Output of a DFT surrogate for known or invented materials (not first-principles results)

Mg₂OsGe(0001) (space group P6₃/mmc, No. 194) by ML-r²SCAN => ΔE_H* (r2SCAN) -0.56 eV